These calculated values have been blurred a little, so none is exact.

The value we adopt for the approximate DFT-HSE06 trap level Et − Ev (6+/4+) of N substituting for O paired with F substituting for O (N_O–F_O) in HfZrO4 (Pc, ordered alloy) (remark: the host may rearrange around F_O–N_O(+6); F_O–N_O(+6) may not be converged) is about 1.20 eV.
Here the metastable trap depth Ec − Et (0/−) for H at an interstitial site paired with Na substituting for Mg (H_i–Na_Mg) in MgO (Fm-3m) is given by approximate DFT-HSE06 as about -0.19 eV.
For a system consisting of single-layer BiOCl/Ag(100), the approximate r²SCAN+rVV10 unrelaxed interfacial cleavage energy is about 0.24 J/m2.
If approximate DFT-r2SCAN is used for Ru (10-11) GB with F_i (site 1) + Si_Ru (tight site), the resulting segregation energy per point defect is -1.0 eV.
For Y substituting for La paired with Ge substituting for La (Y_La–Ge_La) in hexagonal La2O3, the pair binding energy (positive means attraction) for Ge_La^{+} + Y_La^{0} ⇌ (Ge_La-Y_La)^{+} expected from approximate PBE0 is about 0.1 eV.
